Estimates for ideal, clean interfaces

Pd2B(110) (Pnnm)/titanium hydride (112) (I4/mmm) interface
functional: ML-r2SCAN+rVV10
work of separation: 2.41 J/m²

NbGa3(101) (I4/mmm)/zirconium silicate (110) (I41/amd) interface
functional: ML-r2SCAN+rVV10
remark: this method failed a lab check: work of separation
work of separation: 1.05 J/m²

PtSb(10-10) (P63/mmc)/vanadium diboride (10-11) (P6/mmm) interface
functional: ML-r2SCAN+rVV10
work of separation: 1.51 J/m²

scandium monogermanide (001) (Cmcm)/hafnium pentatelluride (021) (Cmcm) interface
functional: ML-r2SCAN+rVV10
work of separation: 1.27 J/m²

Pm-3m TiRe(100) on Fm-3m LiI(100)
functional: ML-r2SCAN+rVV10
remark: this method failed a lab check: work of separation
work of separation: 0.82 J/m²

titanium(10-11) (P63/mmc)/Ba2Nb5O9(001) (P4/mmm) interface
functional: ML-r2SCAN+rVV10
work of separation: 2.99 J/m²

indium monoselenide (0001) (R3m)/Ca3GeO(110) (Imma) interface
functional: ML-r2SCAN+rVV10
work of separation: 0.72 J/m²

Hf3Ge(100) (P42/n)/K3OI(110) (Pm-3m) interface
functional: ML-r2SCAN+rVV10
remark: this method failed a lab check: work of separation
work of separation: 0.94 J/m²

Pm-3m YB6(111) on R-3m La2GeI2(0001)
functional: ML-r2SCAN+rVV10
remark: this method failed a lab check: work of separation
work of separation: 0.34 J/m²

molybdenum disilicide (101) (I4/mmm)/dihafnium silicide (101) (I4/mcm) interface
functional: ML-r2SCAN+rVV10
work of separation: 3.85 J/m²

TmIn3(110) (Pm-3m)/magnesium sulfide (100) (Fm-3m) interface
functional: ML-r2SCAN+rVV10
remark: this method failed a lab check: work of separation
work of separation: 0.68 J/m²

NbRh3(100) (Pm-3m)/niobium carbide (100) (Fm-3m) interface
functional: ML-r2SCAN+rVV10
work of separation: 3.67 J/m²

tantalum arsenide (001) (I41md)/zinc tin antimonide (100) (I-42d) interface
functional: ML-r2SCAN+rVV10
remark: this method failed a lab check: work of separation
work of separation: 1.99 J/m²

niobium arsenide (001) (I41md)/tantalum nitride (11-20) (P-6m2) interface
functional: ML-r2SCAN+rVV10
work of separation: 4.11 J/m²

molybdenum disilicide (110) (I4/mmm)/V2GaC(0001) (P63/mmc) interface
functional: ML-r2SCAN+rVV10
work of separation: 5.2 J/m²

Pmmn Cu3Sn(100) on P-3m1 HfSe2(0001)
functional: ML-r2SCAN+rVV10
remark: this method failed a lab check: work of separation
work of separation: 0.47 J/m²